These calculated values have been blurred a little, so none is exact

beta-Ga$_{2}$O$_{3}$ (space group No. 12), complex of a tin substitutional on gallium and a zirconium substitutional on gallium
functional: approximate HSE06 hybrid DFT
remark: at or just beyond a band edge in HSE06
transition level above valence band (+2/0): 4.07 eV

zinc-blende ZnS (space group F-43m), Ag on Zn's site next to Na on Zn's site
functional: approximate HSE06 hybrid DFT
transition level above valence band (-1/-2): 0.89 eV

HfO2 (space group Pca21), Sc on Hf's site next to Si on Hf's site
functional: approximate HSE06 hybrid DFT
remark: the host may rearrange around Sc_Hf–Si_Hf(+1)
binding energy (positive if they attract) (Sc_Hf(0) + Si_Hf(+1) → Sc_Hf–Si_Hf(+1)): 0.29 eV

wurtzite BeO, complex of a vacant oxygen site and a vacant oxygen site
functional: approximate HSE06 hybrid DFT
binding energy (positive if they attract) (Fermi level at mid-gap): -0.05 eV

rutile SnO$_{2}$ (space group No. 136), complex of a nitrogen substitutional on oxygen and a zinc substitutional on tin
functional: approximate HSE06 hybrid DFT
binding energy (positive if they attract) (N_O(0) + Zn_Sn(-2) → N_O–Zn_Sn(-2)): -0.06 eV

monoclinic ZrO2 (space group P21/c), Ge on Zr's site next to interstitial O
functional: approximate HSE06 hybrid DFT
binding energy (positive if they attract) (Fermi level at the conduction band's bottom): -0.07 eV

2H-WSe$_{2}$, complex of a rhenium substitutional on tungsten and a vacant tungsten site
functional: approximate HSE06 hybrid DFT
transition level above valence band (-1/-2): 0.64 eV

monoclinic HfZrO$_{4}$ (space group No. 7), complex of a lanthanum substitutional on hafnium and a hydrogen interstitial defect, an ordered alloy
functional: approximate HSE06 hybrid DFT
binding energy (positive if they attract) (La_Hf(-1) + H_i(-1) → La_Hf–H_i(-2)): 0.6 eV

theta-Al$_{2}$O$_{3}$ (space group No. 12), complex of a magnesium substitutional on aluminum and a vacant aluminum site
functional: approximate HSE06 hybrid DFT
remark: Mg_Al–v_Al(-4) may not be converged; Mg_Al–v_Al can rearrange into a lower defect; v_Al(-3) may not be converged
binding energy (positive if they attract) (Mg_Al(-1) + v_Al(-3) → Mg_Al–v_Al(-4)): -1.14 eV

diamond-cubic C (space group No. 227), argon diffusing interstitially, net charge 0
functional: approximate r2SCAN meta-GGA
remark: At the highest saddle the closed shell isn't the lowest electronic state
migration barrier (in all three dimensions): 2.88 eV

diamond cubic Si (space group Fd-3m), interstitial H next to interstitial O
functional: approximate HSE06 hybrid DFT
binding energy (positive if they attract) (H_i(-1) + O_i(0) → H_i–O_i(-1)): 0.65 eV

wurtzite AlN, complex of an yttrium substitutional on aluminum and a nitrogen interstitial
functional: approximate HSE06 hybrid DFT
transition level below conduction band (+3/+2): 5.31 eV